crystalline Ti3YN4 gate on amorphous hafnium oxide by ML-r²SCAN (remark: a learned potential made the glass; this method failed a lab check) → Φm,eff 3.54 eV
RhSb gate on amorphous silica by ML-r²SCAN (remark: a learned potential made the glass; this method failed a lab check) → Φm,eff 4.56 eV
Ru3Mn gate on amorphous hafnium oxide by ML-r²SCAN (remark: a learned potential made the glass; this method failed a lab check) → Φm,eff 4.29 eV
W3Ti gate on amorphous hafnium oxide, interfacial oxygen 2 nm⁻² by ML-r²SCAN (remark: a learned potential made the glass; this method failed a lab check) → Φm,eff 3.90 eV
CdPd gate on amorphous silica by ML-r²SCAN (remark: a learned potential made the glass; this method failed a lab check) → Φm,eff 3.92 eV
Nb3In gate on amorphous zirconia, interfacial oxygen 7 nm⁻² by ML-r²SCAN (remark: a learned potential made the glass; this method failed a lab check) → Φm,eff 4.19 eV
crystalline TiAlN2 on amorphous ZrO2 with 2 O/nm² between them by ML-r²SCAN (remark: a learned potential made the glass; this method failed a lab check) → Φm,eff 3.81 eV
Ru3Al gate on amorphous hafnium silicate by ML-r²SCAN (remark: a learned potential made the glass; this method failed a lab check) → Φm,eff 4.48 eV
CrMn on amorphous ZrO2 by ML-r²SCAN (remark: a learned potential made the glass; this method failed a lab check) → Φm,eff 4.15 eV
IrZn on amorphous HfO2 by ML-r²SCAN (remark: a learned potential made the glass; this method failed a lab check) → Φm,eff 4.02 eV
Sc3Mn gate on amorphous silica by ML-r²SCAN (remark: a learned potential made the glass; this method failed a lab check) → Φm,eff 3.32 eV
TaSi on amorphous HfO2 by ML-r²SCAN (remark: a learned potential made the glass; this method failed a lab check) → Φm,eff 3.96 eV
CdCo on amorphous ZrO2 by ML-r²SCAN (remark: a learned potential made the glass; this method failed a lab check) → Φm,eff 3.87 eV
crystalline Hf3TiC4 gate on amorphous hafnium silicate, interfacial oxygen 2 nm⁻² by ML-r²SCAN (remark: a learned potential made the glass; this method failed a lab check) → Φm,eff 3.93 eV
crystalline TiAlN2 gate on amorphous hafnium oxide by ML-r²SCAN (remark: a learned potential made the glass; this method failed a lab check) → Φm,eff 3.50 eV
crystalline CuTc gate on amorphous alumina, interfacial oxygen 2 nm⁻² by ML-r²SCAN (remark: a learned potential made the glass; this method failed a lab check) → Φm,eff 4.81 eV
crystalline Ni3Ir gate on amorphous hafnium oxide, interfacial oxygen 7 nm⁻² by ML-r²SCAN (remark: a learned potential made the glass; this method failed a lab check) → Φm,eff 5.83 eV
Ti3Fe gate on amorphous silica by ML-r²SCAN (remark: a learned potential made the glass; this method failed a lab check) → Φm,eff 3.69 eV
Fe3Pt gate on amorphous zirconia by ML-r²SCAN (remark: a learned potential made the glass; this method failed a lab check) → Φm,eff 4.45 eV
Sc3Hf gate on amorphous zirconia by ML-r²SCAN (remark: a learned potential made the glass; this method failed a lab check) → Φm,eff 3.60 eV
crystalline Tl on amorphous HfSiO4 by ML-r²SCAN (remark: a learned potential made the glass; this method failed a lab check) → Φm,eff 4.05 eV
Nb3V gate on amorphous zirconia by ML-r²SCAN (remark: a learned potential made the glass; this method failed a lab check) → Φm,eff 3.89 eV
crystalline technetium gate on amorphous zirconia by ML-r²SCAN (remark: a learned potential made the glass; this method failed a lab check) → Φm,eff 4.24 eV
IrZr gate on amorphous alumina, interfacial oxygen 4.5 nm⁻² by ML-r²SCAN (remark: a learned potential made the glass; this method failed a lab check) → Φm,eff 4.03 eV